Surrogate-model predictions for materials that may not exist (not simulated directly):

We ran ML-HSE06 on the (001) surface of Ag2GeS3 in P21/c (from the bulk band edges) and found that its ionization energy is 6.18 eV.

We ran ML-r²SCAN+rVV10 on the (001) surface of Nb2PS10 in P21212 (from the bulk band edges) and found that its ionization energy is 5.60 eV.

We ran ML-r²SCAN on the (111) surface of K2CuAsSe4 in Fddd (from the bulk band edges) and found that its ionization energy is 4.21 eV.

When the (010) surface of BaFe(PS4)F2 in P21/c (from the bulk band edges) is calculated with ML-HSE06, the ionization energy is 6.36 eV.

We ran ML-r²SCAN+rVV10 on the (100) surface of Li2AsP in P21/c (from the bulk band edges) and found that its ionization energy is 3.61 eV.

We ran ML-HSE06 on the (0001) surface of Ba3SrTa2O9 in P63/mmc (from the bulk band edges) and found that its ionization energy is 3.54 eV.

We ran ML-HSE06 on the (010) surface of Ga2SeS2 in Cc (from the bulk band edges) and found that its ionization energy is 6.44 eV.

When the (0001) surface of BaAg2ZnV2O8 in P-3 (from the bulk band edges) is calculated with ML-HSE06, the ionization energy is 6.25 eV.

We ran ML-r²SCAN on the (100) surface of GeCu4S3 in Cmcm (from the bulk band edges) and found that its ionization energy is 5.02 eV.

When the (0001) surface of CaSn4Te5 in R-3m (from the bulk band edges) is calculated with ML-HSE06, the ionization energy is 3.94 eV.

We ran ML-r²SCAN on the (102) surface of GdK2O4Cl in P4/mmm (from the bulk band edges) and found that its ionization energy is 3.93 eV.

When the (101) surface of NaO2 in Pnnm (from the bulk band edges) is calculated with ML-r²SCAN, the ionization energy is 4.39 eV.